Machine-learning estimates, not calculations

Q: What does ML-predicted r2SCAN+rVV10 give for a Ti<sub>2</sub>O(0001) (P-3m1)/TlI(001) (Cmcm) stack (remark: this method failed a lab check: work of separation)?
A: The work of separation W<sub>sep</sub> is 1.47 J m-2.

Q: What does ML-predicted r2SCAN+rVV10 give for a Sn(100) (I4<sub>1</sub>/amd)/CoGa(110) (Pm-3m) stack?
A: The work of separation W<sub>sep</sub> is 1.67 J m-2.

Q: What does ML-predicted r2SCAN+rVV10 give for CoAl(110) bonded to rutile-type SnO<sub>2</sub>(100) (remark: this method failed a lab check: a work of adhesion's change between two substrates)?
A: The work of separation W<sub>sep</sub> is 2.76 J m-2.

Q: What does ML-predicted r2SCAN+rVV10 give for a ThN(111) (Fm-3m)/Nb<sub>3</sub>Pt(100) (Pm-3n) stack?
A: The work of separation W<sub>sep</sub> is 3.51 J m-2.